Calculated results with some random noise added

bixbyite Sc2O3, diffusing Br interstitials in the +1 charge state | approximate r2SCAN | energy barrier for diffusion (excluding formation) (in all three dimensions) 1.73 eV